crystal & symmetry & method & cohesive energy with spin-orbit coupling [eV/atom] \\
\hline
AuMgRb₂ & Cmcm & ML-r²SCAN & 1.95 \\
CoIr₂Rh₅ & I4/mmm & ML-r²SCAN & 5.46 \\
BaCu₂PtSi & I4mm & ML-r²SCAN & 4.34 \\
Ga₄NbTa & F4̄3m & ML-r²SCAN & 4.34 \\
Al₂In₄NiScSr₄ & Cmmm & ML-r²SCAN & 3.11 \\
BrILa & Pc & ML-r2SCAN+rVV10 & 4.07 \\
Hf₇Ni₂O₁₆ & I4̄ & ML-r²SCAN & 7.18 \\
Au₃Mg₂Nb₃Rh₂Sn & P6̄2m & ML-r²SCAN & 4.63 \\
CNbSnY & P6₃mc & ML-r²SCAN & 5.92 \\
CoRh₃Sn₁₂ & P4/mmm & ML-r²SCAN & 3.70 \\
LiScSnTe₃ & Cmcm & ML-r2SCAN+rVV10 & 3.57 \\
Ce₇Rh₂₅Sn₃ & P3̄1m & ML-r²SCAN & 5.38 \\
BrNa₃O₉Ta₂Tl & P4̄ & ML-r²SCAN & 4.89 \\
Cr₆CuTe₆ & C2 & ML-r2SCAN+rVV10 & 3.32 \\
Cs₂F₂₂Ir₃K₃Li₅ & C2 & ML-r²SCAN & 4.01 \\
Te₁₁TmY₃ & P2/c & ML-r2SCAN+rVV10 & 3.95 \\
Fe5VSb2 & I4/mcm & ML-r²SCAN & 3.99 \\
Ir₃RhZr₄ & P2/m & ML-r²SCAN & 6.75 \\
La₂NiY & P4mm & ML-r²SCAN & 4.20 \\
Ba₆CuPt₃ & P2₁/m & ML-r²SCAN & 3.71 \\
AsNi₄Sc & F4̄3m & ML-r²SCAN & 4.57 \\
Ag₁₀Au₂Ba₃₁Pd₆ & C2/m & ML-r²SCAN & 2.84 \\
Sc2Pt2Sn & P4/mbm & ML-r²SCAN & 5.39 \\
Co2CuAs2Pb3 & Pmn21 & ML-r2SCAN+rVV10 & 3.28 \\
Ba₆Br₂ClN₃ & P3̄m1 & ML-r2SCAN+rVV10 & 4.21 \\
CaPdTeO6 & P312 & ML-r²SCAN & 4.30 \\
Ho₃Li₂NaO₆ & Ima2 & ML-r2SCAN+rVV10 & 6.01 \\
Pd₆TaV & P4/mmm & ML-r²SCAN & 5.02 \\
RaLa2PtO6 & P21/c & ML-r²SCAN & 5.73 \\
RhRuTaZn & F4̄3m & ML-r²SCAN & 5.71 \\
Nb₂NiPt₉ & P4/mmm & ML-r²SCAN & 5.81 \\
Sr2AuIn2Si & P2/m & ML-r²SCAN & 3.30 \\